Output of a DFT surrogate for possibly hypothetical materials (not first-principles results)

| compound | symmetry | case | functional | remark | result |
|---|---|---|---|---|---|
| Rb2ZrSnSe4 | C2, monoclinic | - | ML-r²SCAN+rVV10 | - | bulk modulus K 25 GPa |
| K2As2P | Fmmm, orthorhombic | As_i | ML-HSE06 | further charges may be stable | (0/+) CTL above the VBM 0.3 eV |
| CdZr6Se4 | Cmcm, orthorhombic | neutral V_Se, Se-rich | ML-r2SCAN | - | energy of formation 3.8 eV |
| La2NiGeO6 | C222 | Zr on La's site, in the growth that favours it most | ML-r²SCAN with HSE06 band edges | further charges may be stable | midgap formation energy 1.8 eV |